Estimated by a model fitted to DFT

1. diamond cubic Si (space group Fd-3m), F on Si's site next to interstitial H: ML-predicted hybrid DFT (HSE06) E_b (energy cost of separating the pair) for (F_Si–H_i)^× from F_Si^• + H_i′ 2.64 eV
2. MgO (space group Fm-3m), Cu migration by the vacancy mechanism, rock-salt, on Mg's site, paired with a vacancy of Mg, charge -3: surrogate hybrid DFT (HSE06) migration barrier 1.79 eV
3. β-gallium oxide (space group C2/m, no. 12), B_i migration, -1 charge state: estimated hybrid DFT (HSE06) migration barrier 1.67 eV
4. rutile tin dioxide, complex formed by a Co interstitial defect and a Co interstitial defect (Co_i–Co_i): surrogate hybrid DFT (HSE06) E_b (energy cost of separating the pair) for neutral defects -0.14 eV
5. 4H-silicon carbide, complex formed by a B substitutional on C and a Ru substitutional on Si (BC–RuSi): surrogate hybrid DFT (HSE06) E_b (energy cost of separating the pair) for Fermi energy at mid-gap 1.28 eV
6. HfSiO4 (space group I41/amd), Na on Hf's site next to Si on Hf's site: surrogate hybrid DFT (HSE06) E_b (energy cost of separating the pair) for neutral defects 1.26 eV
7. sphalerite zinc selenide, complex formed by a Cu interstitial defect and a K interstitial defect (Cu_i–K_i): ML-predicted hybrid DFT (HSE06) (remark: shallow levels aren't counted) transition level ε(2+/0) measured from the VBM 1.9 eV
8. wurtzite zinc oxide, complex formed by a F substitutional on O and a Zr substitutional on Zn (FO–ZrZn): ML-hybrid DFT (HSE06) E_b (energy cost of separating the pair) for neutral defects -0.73 eV